Estimates for ideal, clean interfaces

W(110) (Im-3m)/hexagonal ThIr5(10-10) by estimated r²SCAN+rVV10 → work of interfacial separation 5.2 J m⁻²
cubic V3Ge(100)/hexagonal ZrTe(10-10) by estimated r²SCAN+rVV10 → work of interfacial separation 1.47 J m⁻²
cubic AlSb(110)/cubic Rb2S(110) by estimated r²SCAN+rVV10 → work of interfacial separation 0.57 J m⁻²
trigonal GaAsO4(0001)/rhombohedral Ba3As2O8(0001) by estimated r²SCAN+rVV10 → work of interfacial separation 1.21 J m⁻²
tetragonal NbAs(001)/cubic LiGa(110) by estimated r²SCAN+rVV10 → work of interfacial separation 2.85 J m⁻²
Fm-3m Na2Te(110) on Pnnm FeAs2(010) by estimated r²SCAN+rVV10 → work of interfacial separation 0.48 J m⁻²
Fm-3m Pt(111) on I4/m Nb5Te4(100) by estimated r²SCAN+rVV10 → work of interfacial separation 1.66 J m⁻²
cubic ScAs(100)/tetragonal TiAl(001) by estimated r²SCAN+rVV10 → work of interfacial separation 3.71 J m⁻²
Fm-3m Rb2Se(110) on P-4m2 Si3Ge(112) [diamond structure (110)] by estimated r²SCAN+rVV10 → work of interfacial separation 0.87 J m⁻²
tetragonal Hf3Ge(110)/monoclinic Ni3Sn4(100) by estimated r²SCAN+rVV10 → work of interfacial separation 3.79 J m⁻²
I4/mmm NbGa3(101) on Pm-3n Nb3Ge(111) by estimated r²SCAN+rVV10 → work of interfacial separation 3.86 J m⁻²
Fm-3m Au(111) on Pca21 ZrO2(110) by estimated r²SCAN+rVV10 (remark: this method failed a lab check: work of separation) → work of interfacial separation 1.03 J m⁻²
trigonal CaZn2P2(0001)/hexagonal MgMoN2(10-10) by estimated r²SCAN+rVV10 → work of interfacial separation 1.27 J m⁻²
rhombohedral MnTiO3(10-14)/rhombohedral MgTiO3(10-14) by estimated r²SCAN+rVV10 → work of interfacial separation 1.97 J m⁻²
hexagonal Os(10-10)/rhombohedral LiRhO2(10-14) by estimated r²SCAN+rVV10 (remark: this method failed a lab check: work of separation) → work of interfacial separation 2.7 J m⁻²
tetragonal Nb5Si3(110)/cubic Cs2PbCl6(110) by estimated r²SCAN+rVV10 (remark: this method failed a lab check: work of separation) → work of interfacial separation 2.58 J m⁻²
Pm-3m FeCo(110) on I4/mcm Mo2B(211) by estimated r²SCAN+rVV10 → work of interfacial separation 5.09 J m⁻²
cubic Cu3VS4(110)/tetragonal ZrO2(100) by estimated r²SCAN+rVV10 → work of interfacial separation 0.94 J m⁻²
P63/mmc Os(10-10) on P-3m1 CaZn2As2(10-11) by estimated r²SCAN+rVV10 (remark: this method failed a lab check: work of separation) → work of interfacial separation 2.27 J m⁻²
rhombohedral Bi(01-12)/tetragonal MgF2(100) by estimated r²SCAN+rVV10 (remark: this method failed a lab check: work of separation) → work of interfacial separation 0.23 J m⁻²
tetragonal TiAl(001)/cubic Pt(110) by estimated r²SCAN+rVV10 → work of interfacial separation 6.5 J m⁻²
Au(001)/HfO2(001) (baddeleyite type) stack by estimated r²SCAN+rVV10 (remark: this method failed a lab check: a work of adhesion's change between two substrates) → work of separation (WoS) 0.82 J m⁻²
tetragonal AgGaS2(101)/cubic CsPbBr3(100) by estimated r²SCAN+rVV10 → work of interfacial separation 0.45 J m⁻²
hexagonal Pd2Ge(11-21)/cubic NaI(110) by estimated r²SCAN+rVV10 (remark: this method failed a lab check: work of separation) → work of interfacial separation 0.57 J m⁻²
cubic LuS(100)/tetragonal NbIr(100) by estimated r²SCAN+rVV10 → work of interfacial separation 3.2 J m⁻²
cubic NiAl(111)/hexagonal CdBr2(0001) [4H polytype] by estimated r²SCAN+rVV10 (remark: this method failed a lab check: work of separation) → work of interfacial separation 0.76 J m⁻²
tetragonal Sn(100)/cubic Co(100) by estimated r²SCAN+rVV10 → work of interfacial separation 2.93 J m⁻²
Ta(110) on WO2(111) (tugarinovite structure) by estimated r²SCAN+rVV10 (remark: this method has passed no lab check, and failed one on pairs that react) → work of separation (WoS) 3.42 J m⁻²
monoclinic Ca3WO6(001)/monoclinic Pb2O3(10-1) by estimated r²SCAN+rVV10 → work of interfacial separation 1.29 J m⁻²
tetragonal Y2BiO2(103)/tetragonal MoB(001) by estimated r²SCAN+rVV10 → work of interfacial separation 1.82 J m⁻²
hexagonal Be(0001)/orthorhombic CaSO4(001) by estimated r²SCAN+rVV10 (remark: this method failed a lab check: work of separation) → work of interfacial separation 0.38 J m⁻²
TiSi2(010) (Cmcm)/cubic ZrRu(100) by estimated r²SCAN+rVV10 → work of interfacial separation 5.11 J m⁻²